Estimated by a model fitted to DFT

Calculations on the Si-on-Zr substitution as a nearest neighbour of Al at a site normally held by Zr in monoclinic ZrO2 in P21/c with ML-HSE06 yield a fixed-charge binding energy for Al_Zr(-1) + Si_Zr(0) → Al_Zr–Si_Zr(-1) of 0.68 eV. Calculations on one P atom in place of a host Hf atom directly beside an extra Ni atom between lattice sites in ferroelectric orthorhombic HfO2 with surrogate HSE06 yield a E_B (neutral) of 1.29 eV. Calculations on vacancy-mediated W diffusion in SiC in P63mc (4H, on Si's site, paired with a vacancy of Si, charge +3) with ML-r2SCAN yield an activation energy for migration of 4.97 eV. Calculations on a vacancy of O next to interstitial K in β-Ga2O3 with surrogate HSE06 yield a complex binding energy with E_F at the host's own trapped hole's level of -0.49 eV.